Crystal & Symmetry & System & Theory & Remark & Result \\
\hline
AgCo2PS4 & I-42m, #121 & strontium incorporated on the silver sublattice (Sr_{Ag}) & ML-hybrid DFT (HSE06) & further charges may be stable & (+/0) charge transition level above the VBM 1.86 eV \\
a-In19Ge11S70 & - & - & an ML model of a learned potential & - & density ρ 3.22 g/cm3 \\
bismuth gold selenide (Bi3AuSe2) & Cmmm, #65 & (100) face & ML-r2SCAN+rVV10 & - & work function φ 4.25 eV \\
CrAlRh2 & Pmmm & - & ML-DFT (r2SCAN) & - & formation energy -0.63 eV per atom \\
tetragonal Cs2HgO2(001)/tetragonal ZnGa2S4(100) junction & - & - & ML-r2SCAN+rVV10 with HSE06 band edges & - & VBM of the film relative to the substrate 2.52 eV \\
strontium thorium vanadium oxide (SrThV2O8) & I-4m2, #119 & - & ML-hybrid DFT (HSE06) & - & estimated bandgap energy 4.62 eV \\
YGeMg5 & P4/mmm, #123 & - & ML-DFT (r2SCAN) & - & bulk modulus K 48.9 GPa \\
a-Si0.53Y0.27Ta0.2O1.478N0.324 & - & - & ML-DFT (r2SCAN) & a learned potential made the glass & formation energy per atom (ΔE_f) -2.78 eV per atom \\